Learned estimates of DFT results (not simulated directly):

Calculations on NbHfB$_{4}$ in #71 with ML-r2SCAN+rVV10 yield a reflection dip wavelength λ$_{dip}$ of 449 nm.
With ML-r2SCAN+rVV10, we obtain for TiPuSe$_{4}$ in #10 a reflection dip wavelength λ$_{dip}$ of 464 nm.
Calculations on AuNi$_{2}$Nb$_{2}$ in #127 with ML-r2SCAN meta-GGA yield a reflection dip wavelength λ$_{dip}$ of 628 nm.
With ML-r2SCAN meta-GGA, we obtain for Sn$_{4}$Zn$_{2}$VAl$_{2}$La$_{15}$ in #6 a reflection dip wavelength λ$_{dip}$ of 514 nm.
Calculations on ordered VTe$_{1.5}$Se$_{0.5}$ in #12 with ML-r2SCAN+rVV10 yield a reflection dip wavelength λ$_{dip}$ of 548 nm.
Calculations on Sc$_{9}$Na$_{2}$B$_{16}$ in #166 with ML-r2SCAN meta-GGA yield a reflection dip wavelength λ$_{dip}$ of 593 nm.
With ML-r2SCAN meta-GGA, we obtain for Mo$_{2}$SiAs in #63 a reflection dip wavelength λ$_{dip}$ of 528 nm.
Calculations on Al$_{5}$Cu$_{2}$Sc$_{5}$ in #12 with ML-r2SCAN meta-GGA yield a reflection dip wavelength λ$_{dip}$ of 460 nm.
With ML-r2SCAN meta-GGA, we obtain for Mg$_{15}$Zn$_{27}$In$_{2}$Ge$_{2}$Pd$_{3}$ in #12 a reflection dip wavelength λ$_{dip}$ of 569 nm.
With ML-r2SCAN meta-GGA, we obtain for SrW6S8 in R-3 a reflection dip wavelength λ$_{dip}$ of 482 nm.
Calculations on Al$_{4}$W$_{3}$ in #139 with ML-r2SCAN meta-GGA yield a reflection dip wavelength λ$_{dip}$ of 589 nm.
With ML-r2SCAN+rVV10, we obtain for La2Eu4Y2NiSe12 in P63/mmc a reflection dip wavelength λ$_{dip}$ of 640 nm.
With ML-r2SCAN meta-GGA, we obtain for Bi$_{2}$Pt$_{7}$PdSb$_{2}$ in #139 a reflection dip wavelength λ$_{dip}$ of 524 nm.
With ML-r2SCAN meta-GGA, we obtain for La3CoIn in P63/mmc a reflection dip wavelength λ$_{dip}$ of 486 nm.
Calculations on GeAlB in #164 with ML-r2SCAN meta-GGA yield a reflection dip wavelength λ$_{dip}$ of 473 nm.
With ML-r2SCAN meta-GGA, we obtain for Co$_{6}$CaSe$_{8}$ in #148 a reflection dip wavelength λ$_{dip}$ of 525 nm.
Calculations on In$_{3}$AgPd$_{2}$Y$_{2}$La in #38 with ML-r2SCAN meta-GGA yield a reflection dip wavelength λ$_{dip}$ of 446 nm.
Calculations on Ti$_{4}$CuRh in #140 with ML-r2SCAN meta-GGA yield a reflection dip wavelength λ$_{dip}$ of 430 nm.
Calculations on Zr6VAu2 in P-62m with ML-r2SCAN meta-GGA yield a reflection dip wavelength λ$_{dip}$ of 458 nm.
With ML-r2SCAN meta-GGA, we obtain for Ga$_{2}$PdLa in #166 a reflection dip wavelength λ$_{dip}$ of 471 nm.
With ML-r2SCAN meta-GGA, we obtain for OsNiFe$_{2}$Sc$_{4}$ in #166 a reflection dip wavelength λ$_{dip}$ of 458 nm.
With ML-r2SCAN meta-GGA, we obtain for GaPd$_{4}$Mg$_{3}$ in #11 a reflection dip wavelength λ$_{dip}$ of 413 nm.
With ML-r2SCAN meta-GGA, we obtain for In$_{3}$Pd$_{2}$CuSc$_{3}$ in #189 a reflection dip wavelength λ$_{dip}$ of 420 nm.
With ML-r2SCAN meta-GGA, we obtain for Be$_{4}$Ce in #139 a reflection dip wavelength λ$_{dip}$ of 486 nm.
With ML-r2SCAN meta-GGA, we obtain for SrTi4Si2 in Cmmm a reflection dip wavelength λ$_{dip}$ of 527 nm.
Calculations on Sr4LaGa5 in P4/mmm with ML-r2SCAN meta-GGA yield a reflection dip wavelength λ$_{dip}$ of 592 nm.
Calculations on Bi$_{2}$Sc$_{2}$LiSe in #123 with ML-r2SCAN+rVV10 yield a reflection dip wavelength λ$_{dip}$ of 553 nm.
With ML-r2SCAN meta-GGA, we obtain for Pt$_{4}$Pd$_{22}$Mo$_{5}$Cu$_{3}$ in #8 a reflection dip wavelength λ$_{dip}$ of 530 nm.
Calculations on IrRhHf$_{4}$ in #97 with ML-r2SCAN meta-GGA yield a reflection dip wavelength λ$_{dip}$ of 483 nm.
Calculations on YRhPtAg in F-43m with ML-r2SCAN meta-GGA yield a reflection dip wavelength λ$_{dip}$ of 447 nm.
With ML-r2SCAN meta-GGA, we obtain for PtSr$_{2}$Ge$_{2}$ in #71 a reflection dip wavelength λ$_{dip}$ of 586 nm.
With ML-r2SCAN meta-GGA, we obtain for CuPt$_{2}$Ti in #139 a reflection dip wavelength λ$_{dip}$ of 535 nm.